| compound | symmetry | case | method | remark | result |
|---|---|---|---|---|---|
| CN2Y3(0 1 0) surface | Immm, #71 | - | ML-r2SCAN meta-GGA | - | E_ads(O) from r2SCAN -1.7 eV |
| HfRh3 contact to Si(110) | - | - | ML-r²SCAN with HSE06 band edges | this method failed a lab check | electron barrier height 0.6 eV |
| AlFeNi2(0 0 1) surface | P4/mmm, #123 | - | ML-r2SCAN meta-GGA | - | E_vac − EF 4.3 eV |
| a-Na0.94P0.06O0.62 | - | - | ML-r²SCAN+rVV10 | a learned potential made the glass | density ρ 2.9 g/cm3 |
| BaBi2F8 | C2/m, #12 | - | ML-r2SCAN meta-GGA | - | ε(0) 28 |
| LaMgCo2Ge2 | P4mm | - | ML-r2SCAN meta-GGA | - | incompressibility 72 GPa |
| Ge2HfK2O7 | C2/c, #15 | neutral O vacancy (V_O), O-rich chemical potentials | ML-HSE06 hybrid DFT | - | E_form 3.5 eV |
| Sm2Te3Zn(1 1 2) surface | I4_1/acd, #142 | - | ML-RPBE | - | C adsorption energy (RPBE) 3.7 eV |